A fitted model's guesses for known or invented materials (not simulated directly)

When Ag5AlF8 [I-4] is calculated with ML-r2SCAN, the shear modulus μ is 7.9 GPa.
We ran ML-r2SCAN on Sn2GeAl [Fm-3m] and found that its shear modulus μ is 14.6 GPa.
We ran ML-r2SCAN on Nb3S2 [I4/mmm] and found that its shear modulus μ is 49 GPa.
We ran ML-r2SCAN on Pt5Ni4Zr [P4/mmm] and found that its shear modulus μ is 90 GPa.
We ran ML-r2SCAN on Sr3GdOs4H12 [Im-3m] and found that its shear modulus μ is 55 GPa.
We ran ML-r2SCAN on ZnSc8Mn9N18 [P-1] and found that its shear modulus μ is 129 GPa.
When ScHfSnC [P6_3mc] is calculated with ML-r2SCAN, the shear modulus μ is 88 GPa.
When Co3Ge4 [P4/mbm] is calculated with ML-PBEsol, the shear modulus μ is 71 GPa.
We ran ML-PBEsol on V3In2C [P4_132] and found that its shear modulus μ is 87 GPa.
When Pa2Ir6Ni [Fm-3m] is calculated with ML-r²SCAN+rVV10, the shear modulus μ is 116 GPa.
We ran ML-r2SCAN on MnAl2Se2S2 [C2] and found that its shear modulus μ is 22.4 GPa.
When Ti2Ga8O15 [C2/c] is calculated with ML-r2SCAN, the shear modulus μ is 75 GPa.
When BiTa3O9 [Pnma] is calculated with ML-r²SCAN+rVV10, the shear modulus μ is 93 GPa.
We ran ML-r2SCAN on Zr2PdAl3 [R-3m] and found that its shear modulus μ is 87 GPa.
When V2Ni2Pt [Immm] is calculated with ML-r2SCAN, the shear modulus μ is 95 GPa.
When Dy2PtAl4Ga2 [Pmm2] is calculated with ML-r2SCAN, the shear modulus μ is 62 GPa.